Estimates, from a fitted model

# ML-estimated resistivity [microhm-centimetres]; ML-estimated thermal conductivity κ [W/mK]
Cr$_4$Pt$_4$W: 73, 10.9
Ca$_{0.77}$La$_{0.23}$FeAs$_2$: 439, 1.68
ZrAl$_{1.41}$F$_{0.59}$: 54, 18.4
Yb$_2$Al$_3$Zn: 35.8, 23.2
Co$_{17}$Te$_{15}$ (Pm$\bar{3}$m, no. 221): 90, 11.5
La0.7Pt0.3: 221, 0.87
Ga5Te3 (I4/mcm): 85, 3.60
BaTa$_2$Os$_2$: 67, 14.4
Cr$_{0.89}$Fe$_{1.11}$As: 273, 3.51
K$_5$Ni$_{0.2}$Hg$_{6.8}$: 86, 9.1
Tl7Fe3: 144, 6.1
Nd$_2$Si$_2$Rh: 121, 6.4
Sr$_2$Sb$_6$Au$_7$: 59, 13.1
PrCdIr: 69, 11.9
Ca$_3$Al$_{13}$Ir$_4$: 59, 16.1
Zr$_4$AlC$_3$: 52, 23.6
SbRu$_3$: 56, 17.0
Li$_5$Bi$_3$: 63, 13.5
Os$_{0.873}$Mg$_{0.097}$Te$_2$: 167, 2.36
Cs$_{0.7}$Rb$_{0.3}$: 28.2, 18.1
CaCdSi: 92, 2.61
CsNi$_2$S$_2$: 186, 3.60
SrNi$_2$As$_{1.3}$P$_{0.7}$ (I4/mmm, no. 139): 48.2, 17.8
NdAl₀.₅₇Si₁.₄₃: 54, 16.3